Surrogate-model predictions

{"compound": "BeO", "space_group": "P63mc", "system": "In_i diffusion, wurtzite, q=+1", "method": "ML-hybrid DFT (HSE06)", "migration barrier [eV]": 1.08}
{"compound": "diamond cubic Si", "space_group": "Fd-3m", "system": "N–Be complex (N_i–Be_i)", "method": "ML-hybrid DFT (HSE06)", "binding energy (positive if they attract) (Be_i(0) + N_i(-1) → Be_i–N_i(-1)) [eV]": 1.68}
{"compound": "molybdenite (MoS2)", "space_group": "P63/mmc", "system": "Fe–Ta complex (Fe_i–Ta_Mo)", "method": "ML-predicted hybrid DFT (HSE06)", "binding energy (positive if they attract) (Ta_Mo(-1) + Fe_i(+1) → Ta_Mo–Fe_i(0)) [eV]": 0.53}
{"compound": "ZB GaAs", "system": "Sr–N complex (SrGa–NAs)", "method": "ML-hybrid DFT (HSE06)", "binding energy (positive if they attract) (Fermi level at the conduction band's bottom) [eV]": 0.94}
{"compound": "zinc-blende ZnS", "system": "Li–vacancy complex (Li_i–Va_Zn)", "method": "ML-predicted hybrid DFT (HSE06)", "binding energy (positive if they attract) (v_Zn(0) + Li_i(+1) → v_Zn–Li_i(+1)) [eV]": 0.8}
{"compound": "wurtzite AlN", "space_group": "P63mc", "system": "O–Ge complex (O_i–Ge_Al)", "method": "ML-hybrid DFT (HSE06)", "binding energy (positive if they attract) (Ge_Al(+1) + O_i(0) → Ge_Al–O_i(+1)) [eV]": -0.04}
{"compound": "ZrN", "space_group": "Fm-3m", "system": "vacancy-assisted diffusion of substitutional Li on N sites, rock-salt", "method": "estimated DFT (r2SCAN)", "migration barrier [eV]": 3.32}
{"compound": "zinc-blende GaP", "system": "Si–Se complex (SiGa–SeP)", "method": "ML-predicted hybrid DFT (HSE06)", "binding energy (positive if they attract) (Se_P(+1) + Si_Ga(+1) + 2 e⁻ → Se_P–Si_Ga(0)) [eV]": -0.17}
{"compound": "β-Ga2O3", "space_group": "C2/m", "system": "Cu–Cl complex (Cu_i–Cl_O)", "method": "ML-estimated hybrid DFT (HSE06)", "binding energy (positive if they attract) (Cl_O(+1) + Cu_i(+1) → Cl_O–Cu_i(+2)) [eV]": -0.23}
{"compound": "rutile GeO2", "space_group": "P42/mnm", "system": "La–F complex (LaGe–FO)", "method": "surrogate hybrid DFT (HSE06)", "binding energy (positive if they attract) (F_O(+1) + La_Ge(0) → F_O–La_Ge(+1)) [eV]": 0.75}
{"compound": "C", "space_group": "Fd-3m", "system": "As on C's site next to F on C's site", "method": "estimated hybrid DFT (HSE06)", "binding energy (positive if they attract) (between neutral defects) [eV]": 5.73}
{"compound": "CaF2", "space_group": "Fm-3m", "system": "vacancy-assisted diffusion of substitutional N on F sites, fluorite-type, q=-1", "method": "ML-estimated hybrid DFT (HSE06)", "migration barrier [eV]": 1.42}